Estimated by a model fitted to DFT

Formula, Functional, Work of separation W_sep [J/m^2]
film of rutile RuO2(110) on orthorhombic CaTi2O4(001), ML-predicted r2SCAN+rVV10, 2.6